Approximate values from a learned model for real and hypothetical materials (not calculations).

With ML-r2SCAN, we obtain for Tm₂S₂P (No. 164) a Young's modulus of 67 GPa.
Calculations on Bi₂CrS₄ (No. 83) with ML-r²SCAN+rVV10 yield a Young's modulus of 39.5 GPa.